Approximate values from a learned model for possibly hypothetical materials (not simulated directly)

| Crystal | Space group | Functional | Surface energy γ [J m-2] |
|---|---|---|---|
| orthorhombic magnesium beryllium hydride MgBeH$_{4}$(023) | Cmcm, No. 63 | ML-r2SCAN | 0.3 |